Estimated by a model fitted to DFT

crystal & theory & remark & separation work [J/m²] \\
\hline
TaIr₃(100) (Pm3̄m)/TaAs₂(201̄) (C2/m) junction & estimated r²SCAN+rVV10 & - & 3.7 \\
BiTi₈O₇(010) (Cmmm)/Gd₂BiO₂(001) (I4/mmm) junction & estimated r²SCAN+rVV10 & - & 2.9 \\
Cu(111) (Fm3̄m)/BaI₂(100) (Pnma) junction & estimated r²SCAN+rVV10 & this method failed a lab check: work of separation & 0.6 \\
NdB₃O₆(101̄) (C2/c)/SmSF(001) (P4/nmm) junction & estimated r²SCAN+rVV10 & - & 0.5 \\
Ti₂C(100) (Fd3̄m)/PaN(111) (Fm3̄m) junction & estimated r²SCAN+rVV10 & - & 3.2 \\
YB₂(101̄1) (P6/mmm)/CdS(112̄0) (P6₃mc) junction & estimated r²SCAN+rVV10 & this method failed a lab check: work of separation & 1.8 \\
C2/m BaBiO3(10-1) on P2/c YTaO4(010) & estimated r²SCAN+rVV10 & - & 1 \\
F-43m CuCl(110) on Fm-3m Rb2O(110) & estimated r²SCAN+rVV10 & - & 1 \\
Nb₃Te(111) (Pm3̄n)/Cu(100) (Fm3̄m) junction & estimated r²SCAN+rVV10 & - & 3.2 \\
Pm-3m Cu3Au(111) on P-3m1 PtTe2(0001) & estimated r²SCAN+rVV10 & - & 1.3 \\
Li₂Te(111) (Fm3̄m)/MgCl₂(0001) (P3̄m1) junction & estimated r²SCAN+rVV10 & - & 0.2 \\
TiSi₂(010) (Cmcm)/AlP(110) (F4̄3m) junction & estimated r²SCAN+rVV10 & this method failed a lab check: work of separation & 1.8 \\